ML-r2SCAN+rVV10 predicts that the interface between NiAl (110) and FeSi-structured RhSi (110) (remark: this method failed a lab check) has an interfacial cleavage energy of 2.8 J/m^2.
ML-r2SCAN+rVV10 gives the interface between Sb (0001) and O-terminated delafossite-structured PtCoO₂ (0001) (remark: this method failed a lab check) an interfacial cleavage energy of 1.6 J/m^2.
ML-r2SCAN+rVV10 gives the interface between Zn (0001) and litharge-structured SnO (001) (remark: this method failed a lab check) an interfacial cleavage energy of 0.5 J/m^2.
ML-r2SCAN+rVV10 predicts that the interface between La (001) and rock salt-structured BaO (001) (remark: this method failed a lab check) has an interfacial cleavage energy of 1.0 J/m^2.
ML-r2SCAN+rVV10 predicts that TiN(001) on Sr2TiO4(001) (K2NiF4 structure) (remark: this method failed a lab check) has an interfacial cleavage energy of 0.9 J/m^2.
ML-r2SCAN+rVV10 predicts that the interface between Mg (0001) and Ti-terminated orthorhombic perovskite-structured CaTiO₃ (010) (remark: this method failed a lab check) has an interfacial cleavage energy of 1.2 J/m^2.
ML-r2SCAN+rVV10 gives the interface between K (110) and baryte-structured BaSO₄ (001) (remark: this method failed a lab check) an interfacial cleavage energy of 0.2 J/m^2.
ML-r2SCAN+rVV10 predicts that the interface between Pd (001) and Zr-terminated aluminium diboride-structured ZrB₂ (0001) (remark: this method failed a lab check) has an interfacial cleavage energy of 5.6 J/m^2.
ML-r2SCAN+rVV10 gives the interface between Cu (111) and TiSi₂ (111) (C49 type) (remark: this method failed a lab check) an interfacial cleavage energy of 2.8 J/m^2.
ML-r2SCAN+rVV10 gives the interface between Au (111) and anti-rutile-structured Ti₂N (110) (remark: this method failed a lab check) an interfacial cleavage energy of 3.4 J/m^2.
ML-r2SCAN+rVV10 gives the interface between CuAu (101) and TiSi-terminated Mn5Si3-structured Ti₅Si₃ (10−11) (remark: this method failed a lab check) an interfacial cleavage energy of 3.0 J/m^2.
ML-r2SCAN+rVV10 gives the interface between Pb (111) and lithium metasilicate-structured Li₂SiO₃ (100) (remark: this method failed a lab check) an interfacial cleavage energy of 0.3 J/m^2.
ML-r2SCAN+rVV10 predicts that the interface between Ba (110) and MnP-structured IrSi (010) (remark: this method failed a lab check) has an interfacial cleavage energy of 2.5 J/m^2.
ML-r2SCAN+rVV10 gives the interface between Fe (110) and Al-terminated 211 MAX-structured Ti₂AlN (0001) (remark: this method failed a lab check) an interfacial cleavage energy of 4.0 J/m^2.
ML-r2SCAN+rVV10 gives Ir(111) on SiC(10−10) (4H structure) (remark: this method failed a lab check) an interfacial cleavage energy of 3.6 J/m^2.
ML-r2SCAN+rVV10 predicts that the interface between K (110) and scheelite-structured CaMoO₄ (001) (remark: this method failed a lab check) has an interfacial cleavage energy of 0.6 J/m^2.
ML-r2SCAN+rVV10 gives the interface between Cd (0001) and MnP-structured NiSi (011) (remark: this method failed a lab check) an interfacial cleavage energy of 1.6 J/m^2.
ML-r2SCAN+rVV10 predicts that the interface between NiAl (110) and Si-terminated W5Si3-structured Mo₅Si₃ (110) (remark: this method failed a lab check) has an interfacial cleavage energy of 3.0 J/m^2.
ML-r2SCAN+rVV10 gives the interface between Ce (111) and rock salt-structured NbC (001) (remark: this method failed a lab check) an interfacial cleavage energy of 2.7 J/m^2.
ML-r2SCAN+rVV10 gives Mg(0001) on MgWO4(010) (wolframite structure) (remark: this method failed a lab check) an interfacial cleavage energy of 0.7 J/m^2.
ML-r2SCAN+rVV10 predicts that the interface between Ti (0001) and zircon-structured YVO₄ (110) (remark: this method failed a lab check) has an interfacial cleavage energy of 2.9 J/m^2.
ML-r2SCAN+rVV10 predicts that the interface between Hf (0001) and TiSi₂ (010) (C54 type) (remark: this method failed a lab check) has an interfacial cleavage energy of 3.9 J/m^2.
ML-r2SCAN+rVV10 gives the interface between Os (0001) and wurtzite-structured GaN (10−10) (remark: this method failed a lab check) an interfacial cleavage energy of 2.5 J/m^2.
ML-r2SCAN+rVV10 gives the interface between Mg (0001) and wurtzite-structured GaN (10−10) (remark: this method failed a lab check) an interfacial cleavage energy of 1.7 J/m^2.
ML-r2SCAN+rVV10 predicts that the interface between Ni (111) and lithium metasilicate-structured Li₂SiO₃ (100) (remark: this method failed a lab check) has an interfacial cleavage energy of 0.6 J/m^2.
ML-r2SCAN+rVV10 predicts that the interface between Cu (001) and fluorite-structured CaF₂ (110) (remark: this method failed a lab check) has an interfacial cleavage energy of 0.5 J/m^2.
ML-r2SCAN+rVV10 predicts that the interface between Ru (0001) and anti-anatase-structured Mo₂N (100) (remark: this method failed a lab check) has an interfacial cleavage energy of 4.3 J/m^2.
ML-r2SCAN+rVV10 gives the interface between Co (0001) and rutile-structured RuO₂ (110) (remark: this method failed a lab check) an interfacial cleavage energy of 2.6 J/m^2.
ML-r2SCAN+rVV10 predicts that the interface between Au (111) and Si-terminated X1 oxyorthosilicate-structured La₂SiO₅ (010) (remark: this method failed a lab check) has an interfacial cleavage energy of 0.7 J/m^2.
ML-r2SCAN+rVV10 predicts that the interface between Pt (001) and antifluorite-structured Na₂O (111) (remark: this method failed a lab check) has an interfacial cleavage energy of 0.9 J/m^2.
ML-r2SCAN+rVV10 predicts that the interface between Mg (0001) and tugarinovite-structured WO₂ (111) (remark: this method failed a lab check) has an interfacial cleavage energy of 1.6 J/m^2.
ML-r2SCAN+rVV10 gives the interface between Cu (111) and TiSi₂ (001) (C49 type) (remark: this method failed a lab check) an interfacial cleavage energy of 3.1 J/m^2.